formula & space group & case & theory & remark & (+/0) level's depth below the conduction band minimum [eV] \\
\hline
SrSnO3 & Pnma & F on O's site & ML-r2SCAN with HSE06 band edges & further charges may be stable & 0.02 \\
Ca2O(CN2) & R-3m & N_i & ML-DFT-HSE06 & further charges may be stable & 3.56 \\
B3 CaTe & - & F_Te & ML-DD-RSH-CAM & further charges may be stable & 1.34 \\
CuMgVO4 & Cmcm & Ni on Mg's site & ML-r2SCAN with HSE06 band edges & further charges may be stable & 2.22 \\
CaZrGe3O9 & P-6c2 & Ge_Zr & ML-r2SCAN with HSE06 band edges & further charges may be stable & 4.74 \\
HgTe & P63mc & Te_Hg & ML-DFT-HSE06 & further charges may be stable & 0.14 \\
Ca4HfN4 & P-1 & S_N & ML-r2SCAN with HSE06 band edges & further charges may be stable & 0.07 \\
Ca3Ga2Si3S6O24 & P21/c & Fe on Si's site & ML-DFT-HSE06 & further charges may be stable & 5.33 \\
MgCd3O4 & P-43m & In_Cd & ML-DFT-HSE06 & further charges may be stable & 0.01 \\
ZnInGaO4 & Cmcm & Si_Ga & ML-DFT-HSE06 & further charges may be stable & 0.00 \\
B2TeO & P-4m2 & Te_i & ML-DFT-HSE06 & further charges may be stable & 1.04 \\
SrS3 & P-421m & N_S & ML-r2SCAN with HSE06 band edges & further charges may be stable & 1.98 \\
BP & F-43m & Si_B & ML-DFT-HSE06 & further charges may be stable & 0.06 \\
KInBr3 & P-3 & H_i & ML-r2SCAN+rVV10 with HSE06 band edges & further charges may be stable & 1.08 \\
Sc2S3 & C2/m & Zr_Sc & ML-r2SCAN with HSE06 band edges & further charges may be stable & 0.03 \\
Sr3P2 & Ia-3 & Vac_P & ML-r2SCAN with HSE06 band edges & further charges may be stable & 0.12 \\
CuZrO2 & R-3m & O_i & ML-DFT-HSE06 & further charges may be stable & 1.72 \\
In3AlO6 & R-3 & F on O's site & ML-r2SCAN with HSE06 band edges & further charges may be stable & 0.03 \\
WMoS4 & Amm2 & Re_W & ML-r2SCAN+rVV10 with HSE06 band edges & further charges may be stable & 0.40 \\
Ca3Ac8NiPd4O20 & Cmc21 & F_O & ML-DFT-HSE06 & further charges may be stable & 0.69 \\
YWN3 & C2/c & H_i & ML-DFT-HSE06 & further charges may be stable & 0.69 \\
B$_4$C & No. 166 & Mn on the C site & ML-DFT-HSE06 & further charges may be stable & 1.66 \\
Sr2NbN3 & C2/c & O on N's site & ML-DFT-HSE06 & further charges may be stable & 0.67 \\
Ag2ZnSiS4 & Pc & F on S's site & ML-DD-RSH-CAM & further charges may be stable & 0.62 \\
BaSr7Si8As16 & I-42d & Vac_As & ML-DFT-HSE06 & further charges may be stable & 0.70 \\
RbTlRe2O8 & P-3m1 & Li_i & ML-DFT-HSE06 & further charges may be stable & 1.08 \\
BN & F-43m & H_i & ML-DFT-HSE06 & further charges may be stable & 1.70 \\
GeBi3SbS2O6 & P-3m1 & I_O & ML-DD-RSH-CAM & further charges may be stable & 0.10 \\
EuSiO3 & Pnma & O_i & ML-DFT-HSE06 & further charges may be stable & 2.81 \\
ZnSiO3 & P63/mmc & Te_O & ML-DFT-HSE06 & further charges may be stable & 2.96 \\
GeSi2O6 & C2/c & Sb on Ge's site & ML-r2SCAN with HSE06 band edges & further charges may be stable & 3.24 \\
AlAs & P63mc & Al_As & ML-DFT-HSE06 & further charges may be stable & 1.55 \\